ML-DFT (r2SCAN) predicts that the Pd/AlN(0001) interface has an areal energy density of the interface of 1.6 J m⁻². ML-hybrid DFT (HSE06) predicts that Cs2SO3 (space group Ibca) has a static dielectric constant κ of 8. ML-r²SCAN+rVV10 with HSE06 band edges predicts that I4/mcm CuAl₂(211) on top of P6̄m2 InSe(0001) (remark: this method failed a lab check) has a Φ_Bn of -0.2 eV. an ML model of a dielectric-dependent hybrid + SOC predicts that the La₀.₅Y₀.₅Al₀.₅Sc₀.₅O₃/YScₓIn₁₋ₓO₃ (x = 0.25) interface, coherently strained to (001)-oriented KTa₀.₇₅Nb₀.₂₅O₃ (remark: this method failed a lab check) has a CBO (YSc₀.₂₅In₀.₇₅O₃ relative to La₀.₅Y₀.₅Al₀.₅Sc₀.₅O₃) of -1.0 eV. ML-DFT (r2SCAN) gives Co₃Sr₃P₅ (space group P1̄) an E_f of -0.9 eV/atom. ML-DFT (r2SCAN) predicts that a neutral N vacancy defect in WZnSiN₄ (space group I2₁2₁2₁) (N-rich) has a formation enthalpy of 3.1 eV. ML-DFT (r2SCAN) predicts that V₂Nb₂DyK₄O₁₃ (space group P3₂) has a shear modulus μ of 46 GPa. ML-r²SCAN+rVV10 gives the WAcTi₂O₆Br₃ (201̄) surface (space group P2₁/m) a surface energy of 0.5 J m⁻².